| Formula | Method | Grain-boundary segregation free energy ΔG_seg [eV] |
|---|---|---|
| beryllium in nickel at 800 K | ML-DFT-r2SCAN | -0.38 |
| chlorine in aluminum at 400 K | ML-DFT-r2SCAN | -1.40 |